Q: What does ML-r²SCAN+rVV10 give for R-3c GaF3(01-12) grown on R-3c Cr2O3(0001) (remark: this method failed a lab check)?
A: The work of separation (WoS) is 1.00 J/m^2.

Q: What does ML-DFT-r2SCAN give for amorphous Nb28Zn52B20 (remark: a learned potential made the glass)?
A: The formation energy E_f is -0.07 eV per atom.